{"formula": "monoclinic Bi5GaZn6", "sg": "#12", "xc": "ML-r²SCAN+rVV10", "rms electron group velocity at EF [×10⁵ m/s]": 9.3}
{"formula": "BaRhGa3", "sg": "Cmmm", "xc": "ML-DFT-r2SCAN", "rms electron group velocity at EF [×10⁵ m/s]": 4.32}
{"formula": "YHf2Al3", "sg": "P4/mmm", "xc": "ML-DFT-r2SCAN", "rms electron group velocity at EF [×10⁵ m/s]": 4.39}
{"formula": "trigonal Zr2ScNaB5", "sg": "#164", "xc": "ML-DFT-r2SCAN", "rms electron group velocity at EF [×10⁵ m/s]": 4.34}